| Crystal | Symmetry | System | Method | Result |
|---|---|---|---|---|
| HfTiO$_{4}$ | P2$_{1}$2$_{1}$2 | 300 K | ML-r2SCAN | frequency below which heat is carried (90%) 210 cm-1 |
| Sr$_{3}$SiH$_{2}$ | Immm | - | ML-r²SCAN+SOC | conduction spin splitting coefficient α 0.0000 eV Å |
| Sr2CdPdC4O12 | P-1 | - | ML-r²SCAN+U | density 4.20 g/cm³ |
| Cd4SrFe3O12 | Im-3m | - | ML-r²SCAN+U | magnetisation 0.542 T |
| La$_{4}$NiZn$_{3}$ | Pmm2 | - | ML-r2SCAN | density 6.52 g/cm³ |
| PtGeAs | P2$_{1}$/c | - | ML-r2SCAN | Poisson ratio 0.251 |
| CuTiO$_{2}$ | Pna2$_{1}$ | - | ML-r2SCAN | strongest infrared line 604 cm-1 |
| BaYZn$_{4}$ | P6/mmm | - | ML-r2SCAN | elastic constant (C12) 38 GPa |
| InAlP$_{2}$O$_{8}$ | P222 | - | ML-r²SCAN+SOC | valence spin splitting 0.00 meV |
| Ba$_{6}$HfMg$_{3}$V$_{6}$O$_{26}$ | I-4m2 | 300 K | ML-r2SCAN | lattice thermal conductivity in 100 nm grains 1.28 W/(m K) |
| KBaScMoO$_{6}$ | P6$_{3}$mc | - | ML-r²SCAN shifted to the HSE06 gap | refractive index at long wavelengths 2.09 |
| Co$_{2}$Zn$_{3}$O$_{8}$ | C2/m | - | ML-r²SCAN+U+rVV10 | net moment 0.001 μB/atom |